{"formula": "yttrium pyrosilicate", "sg": "#14", "case": "Mg at the Y position", "xc": "ML-DD-RSH-CAM", "remark": "further charges may be stable", "transition level ε(0/1-) measured from the VBM [eV]": 2.43}
{"formula": "Ba3Sn2P4", "sg": "P21/c", "case": "Ge on P's site", "xc": "ML-r2SCAN+rVV10 with HSE06 band edges", "remark": "further charges may be stable", "transition level ε(0/1-) measured from the VBM [eV]": 0.61}
{"formula": "GaAl2N3", "sg": "Cm", "case": "Cr on Ga's site", "xc": "ML-r2SCAN with HSE06 band edges", "remark": "further charges may be stable", "transition level ε(0/1-) measured from the VBM [eV]": 3.90}
{"formula": "K3S10", "sg": "P1", "case": "K vacancy", "xc": "ML-r2SCAN+rVV10 with HSE06 band edges", "remark": "further charges may be stable", "transition level ε(0/1-) measured from the VBM [eV]": 0.72}
{"formula": "Ca₂NiO₆Ti", "sg": "#148", "case": "Ni-on-Ca antisite defect", "xc": "ML-HSE06 hybrid DFT", "remark": "further charges may be stable", "transition level ε(0/1-) measured from the VBM [eV]": 1.98}
{"formula": "LaCuOS", "sg": "P4/nmm", "case": "Mg on La's site", "xc": "ML-r2SCAN with HSE06 band edges", "remark": "further charges may be stable", "transition level ε(0/1-) measured from the VBM [eV]": 0.04}
{"formula": "AgPt₂S₄", "sg": "#10", "case": "P at the S position", "xc": "ML-r2SCAN with HSE06 band edges", "remark": "further charges may be stable", "transition level ε(0/1-) measured from the VBM [eV]": 0.30}
{"formula": "Na₃Pu₂S₆Sc", "sg": "#12", "case": "N at the S position", "xc": "ML-HSE06 hybrid DFT", "remark": "further charges may be stable", "transition level ε(0/1-) measured from the VBM [eV]": 0.56}
{"formula": "tin(IV) sulfide", "sg": "#166", "case": "N at the S position", "xc": "ML-r2SCAN+rVV10 with HSE06 band edges", "remark": "further charges may be stable", "transition level ε(0/1-) measured from the VBM [eV]": 1.34}
{"formula": "Ba2Si3GeS10", "sg": "P21", "case": "S vacancy", "xc": "ML-HSE06 hybrid DFT", "remark": "further charges may be stable", "transition level ε(0/1-) measured from the VBM [eV]": 3.07}
{"formula": "CuGaSe₃Zn", "sg": "#8", "case": "As at the Se position", "xc": "ML-r2SCAN with HSE06 band edges", "remark": "further charges may be stable", "transition level ε(0/1-) measured from the VBM [eV]": 0.17}
{"formula": "Ca₇Na₄S₁₈Zn₇Zr", "sg": "#156", "case": "N at the S position", "xc": "ML-r2SCAN+rVV10 with HSE06 band edges", "remark": "further charges may be stable", "transition level ε(0/1-) measured from the VBM [eV]": 0.31}